# ML estimates for materials that may not exist (not first-principles results)

Formula & Symmetry & Functional & Remark & Result \\
\hline
film of rhombohedral Sb2Te3 (0001) on tetragonal Sr4P2O (110) & - & ML-r2SCAN+rVV10 & this method failed a lab check & W_sep 0.5 J m-2 \\
V2Cd2C(0001) & P-3m1 & an ML model of the study of adsorption in HSE06 (starting from r2SCAN's structures) & - & ΔE_H* (HSE06) 0.2 eV \\
α-B6O (01-12)/tetragonal ZnCN2 (110) stack & - & ML-r2SCAN+rVV10 with HSE06 band edges & - & valence-band edge of B6O above that of ZnCN2 1.2 eV \\
In0.8125Ga0.1875As/InAs0.75P0.25 on In0.375Ga0.625As(001) & - & ML-HSE06 + SOC & this method failed a lab check & valence-band edge of In0.8125Ga0.1875As above that of InAs0.75P0.25 0.1 eV \\